Machine-learning estimates, not calculations

ML-predicted r²SCAN+rVV10 run on Pm-3n Nb3Sn(100) on Cmcm Ca3VN3(100) (remark: this method failed a lab check: work of separation) finished: ideal work of separation = 1.5 J m⁻²